SmBiS$_{3}$ (C2, monoclinic)
functional: ML-DFT (r2SCAN)
electronic permittivity by r2SCAN: 8

La2InGaO6 (P21/c)
functional: ML-hybrid DFT (HSE06)
electronic permittivity: 4.3

RhOF (C2/m)
functional: ML-r2SCAN and r2SCAN+rVV10
electronic permittivity: 6.5

VO(SeO$_{3}$)·H$_{2}$O (P-1, triclinic)
functional: ML-r2SCAN+U+rVV10 and HSE06
electronic permittivity: 3.4